Compound, Symmetry, Method, Electron density-of-states effective mass [m₀]
strontium gallium oxide (SrGa2O4), "P6_322, hexagonal", ML-r2SCAN, 0.4
CsTlZnS2, I-4m2, ML-r2SCAN, 0.7
rubidium sodium silver iodide (RbNaAgI3), "P2_1/m, monoclinic", ML-r2SCAN+rVV10, 0.4
Sr3LaSi2W2O12, "P-1, triclinic", ML-r2SCAN+U, 4